Surrogate-model predictions

We ran estimated HSE06 hybrid DFT on a H–Mn defect pair ($\mathrm{H_{i}}$–$\mathrm{Mn_{i}}$) in diamond cubic silicon and found that its binding energy (positive if they attract) (H_i(-1) + Mn_i(+1) → H_i–Mn_i(0)) is 1.9 eV.
We ran ML-estimated HSE06 hybrid DFT on a Be–Lu defect pair (BeHf–LuHf) in ferroelectric orthorhombic hafnia and found that its binding energy (positive if they attract) (Be_Hf(+1) + Lu_Hf(0) → Be_Hf–Lu_Hf(+1)) is 1.21 eV.
When a N–Cl defect pair ($\mathrm{N_{Si}}$–$\mathrm{Cl_{i}}$) in 4H-silicon carbide is calculated with estimated HSE06 hybrid DFT, the binding energy (positive if they attract) (between neutral defects) is 3.62 eV.
When an Al–Nb defect pair (AlCa–NbCa) in calcium fluoride (#225) is calculated with estimated HSE06 hybrid DFT, the binding energy (positive if they attract) (Fermi level at the conduction band's bottom) is 0.53 eV.
We ran estimated HSE06 hybrid DFT on a Cr–O defect pair ($\mathrm{Cr_{i}}$–$\mathrm{O_{i}}$) in diamond-cubic germanium and found that its binding energy (positive if they attract) (Fermi level at the conduction band's bottom) is 0.57 eV.
When a C–Cl defect pair ($\mathrm{C_{Al}}$–$\mathrm{Cl_{i}}$) in wurtzite aluminum nitride is calculated with surrogate HSE06 hybrid DFT, the binding energy (positive if they attract) (C_Al(-1) + Cl_i(-1) → C_Al–Cl_i(-2)) is 2.11 eV.
When a Ca–Co defect pair ($\mathrm{Ca_{Sn}}$–$\mathrm{Co_{i}}$) in rutile tin dioxide (#136) is calculated with ML-HSE06 hybrid DFT, the binding energy (positive if they attract) (Ca_Sn(0) + Co_i(+2) → Ca_Sn–Co_i(+2)) is 1.99 eV.
We ran ML-estimated HSE06 hybrid DFT on Ti on B's site next to a vacancy of As in cubic BAs (F-43m) and found that its binding energy (positive if they attract) (between neutral defects) is 2.69 eV.
When Ge on O's site next to interstitial C in rutile GeO2 (P42/mnm) is calculated with ML-predicted HSE06 hybrid DFT, the binding energy (positive if they attract) (Ge_O(+2) + C_i(+2) → Ge_O–C_i(+4)) is 0.93 eV.
We ran ML-estimated HSE06 hybrid DFT on a Hf–Li defect pair ($\mathrm{Hf_{Si}}$–$\mathrm{Li_{i}}$) in β-silicon nitride (#176) and found that its binding energy (positive if they attract) (Hf_Si(-2) + Li_i(-1) → Hf_Si–Li_i(-3)) is 0.29 eV.
We ran ML-estimated HSE06 hybrid DFT on a vacancy–Ni defect pair ($\mathrm{V_{Zn}}$–$\mathrm{Ni_{i}}$) in zinc telluride (#216) and found that its binding energy (positive if they attract) (between neutral defects) is 1.76 eV.
When a vacancy–Mn defect pair ($\mathrm{V_{P}}$–$\mathrm{Mn_{i}}$) in zinc-blende indium phosphide (#216) is calculated with estimated HSE06 hybrid DFT, the binding energy (positive if they attract) (v_P(-1) + Mn_i(+1) → v_P–Mn_i(0)) is 1.6 eV.
When an Ag–P defect pair (AgSi–PO) in alpha-quartz silica (#154) is calculated with surrogate HSE06 hybrid DFT, the binding energy (positive if they attract) (Ag_Si(-3) + P_O(-1) → Ag_Si–P_O(-4)) is -0.94 eV.
When interstitial Co next to interstitial Li in Si2N2O (Cmc21) is calculated with ML-predicted HSE06 hybrid DFT, the binding energy (positive if they attract) (Co_i(-1) + Li_i(-1) → Co_i–Li_i(-2)) is -0.04 eV.
We ran ML-estimated HSE06 hybrid DFT on a Cl–Si defect pair (ClTe–SiCd) in zinc-blende cadmium telluride and found that its binding energy (positive if they attract) (Fermi level at the conduction band's bottom) is 0.66 eV.
When a Cd–vacancy defect pair (CdIn–VZn) in IGZO (#10) (ordered mixed crystal) is calculated with ML-HSE06 hybrid DFT, the binding energy (positive if they attract) (Cd_In(-1) + v_Zn(+1) → Cd_In–v_Zn(0)) is 0.53 eV.
We ran ML-predicted HSE06 hybrid DFT on a substitutional B impurity at the Zn site neighboring Co at an interstitial site in B4 ZnO and found that its binding energy (positive if they attract) (B_Zn(+1) + Co_i(+2) → B_Zn–Co_i(+3)) is -0.37 eV.
We ran ML-estimated HSE06 hybrid DFT on a Cd–Mn defect pair (CdAl–MnAl) in α-aluminum oxide and found that its binding energy (positive if they attract) (Cd_Al(-1) + Mn_Al(+1) → Cd_Al–Mn_Al(0)) is 0.69 eV.
When Ge on Si's site next to Re on Zr's site in ZrSiO4 (I41/amd) is calculated with estimated HSE06 hybrid DFT, the binding energy (positive if they attract) (Ge_Si(0) + Re_Zr(+2) → Ge_Si–Re_Zr(+2)) is 0.11 eV.
When a P–Sn defect pair (PS–SnMo) in molybdenite (molybdenum disulphide) (#194) is calculated with estimated HSE06 hybrid DFT, the binding energy (positive if they attract) (between neutral defects) is 0.31 eV.
We ran surrogate HSE06 hybrid DFT on a Be–H defect pair ($\mathrm{Be_{Zr}}$–$\mathrm{H_{i}}$) in baddeleyite (zirconium dioxide) and found that its binding energy (positive if they attract) (Be_Zr(-2) + H_i(+1) → Be_Zr–H_i(-1)) is 1.4 eV.
We ran ML-estimated HSE06 hybrid DFT on a Mn–Fe defect pair ($\mathrm{Mn_{Ga}}$–$\mathrm{Fe_{i}}$) in wurtzite gallium nitride and found that its binding energy (positive if they attract) (between neutral defects) is 2.34 eV.
We ran ML-predicted HSE06 hybrid DFT on a Nb–Sc defect pair (NbTi–ScTi) in anatase titanium dioxide (#141) and found that its binding energy (positive if they attract) (Nb_Ti(+1) + Sc_Ti(0) → Nb_Ti–Sc_Ti(+1)) is 0.02 eV.
We ran ML-predicted HSE06 hybrid DFT on a Mn–Cl defect pair ($\mathrm{Mn_{Si}}$–$\mathrm{Cl_{i}}$) in hafnium silicate (#141) and found that its binding energy (positive if they attract) (Mn_Si(+1) + Cl_i(+1) → Mn_Si–Cl_i(+2)) is 0.46 eV.